Surrogate-model predictions

ML-estimated HSE06 gives the 1NN complex of Ni at a site normally held by Hf with Lu substituting for Hf in HfO2 in Pca21 (remark: shallow levels aren't counted) a +1/0 level relative to the VBM of 0.74 eV.